Formula	Symmetry	Case	Functional	Heat of solution from its element [eV]
cobalt	No. 141	dilute Ir solute	ML-r²SCAN	0.22
fcc aluminum	-	dilute Ta solute	ML-r²SCAN	-0.74
hafnium	No. 229	dilute Pt solute	ML-r²SCAN	-1.52
titanium	No. 194	dilute Si solute	ML-r²SCAN	-1.37